Properties predicted by machine learning for real and hypothetical materials

triclinic Cs3TeO3 (space group P-1)
functional: ML-r2SCAN+U
remark: without LO-TO splitting
ω_max(Γ): 670 cm-1

monoclinic LaSeBr (space group P2_1/c), temperature: 300
functional: ML-r2SCAN+rVV10
κ_L (avg., isotopically pure, 300 K, r2SCAN-BTE): 1.26 W/mK

hexagonal Sc4Zr3Ir (space group P6_3/mmc)
functional: ML-DFT (r2SCAN)
elastic shear modulus: 37.4 GPa

Ni (111) contact to single-layer ZrS2
functional: ML-r2SCAN+rVV10
ideal work of separation (unrelaxed): 1.60 J m⁻²

amorphous Ga22Te78
functional: ML-r2SCAN+rVV10
remark: a learned potential made the glass
Young's modulus: 22.1 GPa

rhombohedral Rb2KPu3O12 (space group R-3m)
functional: ML-hybrid DFT (HSE06)
estimated band gap: 2.64 eV

cubic MnTi2S4 (space group Fd-3m)
functional: ML-DFT (r2SCAN)
estimated band gap: 0.00 eV

CuBSe2 (110) covered by CoSn (10-10)
functional: ML-r2SCAN+rVV10
remark: this method failed a lab check
W_sep: 1.40 J m⁻²